Estimates for ideal, clean interfaces

Calculations on orthorhombic ZnSiN2(010)/M'-type GdTaO4(001) with surrogate r2SCAN+rVV10 yield a W_sep of 2.6 J m⁻².
Calculations on face-centered cubic Al(100)/trigonal Sc2C(0001) with surrogate r2SCAN+rVV10 yield a W_sep of 2.9 J m⁻².
Calculations on Pm-3m CsPbBr3(110) on P21/c SrBiO3(010) with surrogate r2SCAN+rVV10 yield a W_sep of 0.8 J m⁻².
With surrogate r2SCAN+rVV10, we obtain for hexagonal Ta2GaC(0001)/hexagonal Sc5Ge3(0001) a W_sep of 3.8 J m⁻².
With surrogate r2SCAN+rVV10, we obtain for P42/mnm MoO2(001) on P63/mmc Ru(0001) a W_sep of 2.2 J m⁻².
With surrogate r2SCAN+rVV10, we obtain for Pm-3n V3Sn(100) on P-31m SrSb2O6(10-12) (remark: this method failed a lab check: work of separation) a W_sep of 3.2 J m⁻².
With surrogate r2SCAN+rVV10, we obtain for cubic HoTl(100)/cubic ScS(100) a W_sep of 1.9 J m⁻².
With surrogate r2SCAN+rVV10, we obtain for rhombohedral As(0001)/cubic Pd3Sn(111) a W_sep of 1.3 J m⁻².
With surrogate r2SCAN+rVV10, we obtain for tetragonal XeF2(101)/tetragonal AgTcO4(112) a W_sep of 0.3 J m⁻².
Calculations on Pm-3m TiTc(111) on P63/mmc Ti(10-10) with surrogate r2SCAN+rVV10 yield a W_sep of 5.6 J m⁻².
With surrogate r2SCAN+rVV10, we obtain for tetragonal Sr4As2O(001)/cubic RuGe(100) a W_sep of 2 J m⁻².
With surrogate r2SCAN+rVV10, we obtain for Ir(001) on HfN(001) (rock salt structure) (remark: this method has passed no lab check, and failed one on pairs that react) a W_sep of 4.6 J m⁻².
With surrogate r2SCAN+rVV10, we obtain for cubic ZrO2(111)/cubic CsH(100) a W_sep of 0.3 J m⁻².
With surrogate r2SCAN+rVV10, we obtain for hexagonal NbN(10-10)/cubic FeSi(110) (remark: this method failed a lab check: work of separation) a W_sep of 2 J m⁻².
With surrogate r2SCAN+rVV10, we obtain for face-centered cubic Al(111)/rhombohedral La4Ti3O12(0001) (remark: this method failed a lab check: work of separation) a W_sep of 1.1 J m⁻².
Calculations on rhombohedral NaInS2(10-14)/orthorhombic ZnSb(100) with surrogate r2SCAN+rVV10 yield a W_sep of 0.3 J m⁻².
With surrogate r2SCAN+rVV10, we obtain for hexagonal Nb5N6(10-10)/tetragonal ZnP2(001) (remark: this method failed a lab check: work of separation) a W_sep of 1.9 J m⁻².
Calculations on orthorhombic AlO2H(100)/tetragonal InGaSb2(001) [zincblende (100)] with surrogate r2SCAN+rVV10 yield a W_sep of 0.4 J m⁻².
With surrogate r2SCAN+rVV10, we obtain for orthorhombic Ni2Si(001)/rhombohedral BaGeF6(01-12) (remark: this method failed a lab check: work of separation) a W_sep of 0.8 J m⁻².
With surrogate r2SCAN+rVV10, we obtain for cubic Si(111)/hexagonal PrBr3(10-10) a W_sep of 0.5 J m⁻².
Calculations on F-43m AlAs(110) on R-3m RbDyS2(0001) with surrogate r2SCAN+rVV10 yield a W_sep of 0.2 J m⁻².
Calculations on Fm-3m Cu(110) on Fm-3m ZrB12(111) with surrogate r2SCAN+rVV10 yield a W_sep of 3.9 J m⁻².
With surrogate r2SCAN+rVV10, we obtain for fcc Cu(111)/tetragonal CrO2(101) a W_sep of 2 J m⁻².
With surrogate r2SCAN+rVV10, we obtain for cubic Mo3Si(111)/cubic HfO2(111) (remark: this method failed a lab check: work of separation) a W_sep of 1.9 J m⁻².